Surrogate-model predictions

estimated HSE06 gives the Al_Ge-F_Ge complex in diamond-cubic Ge [Fd-3m] (remark: shallow levels aren't counted) a +2/+1 level, VBM-referenced of 0.23 eV.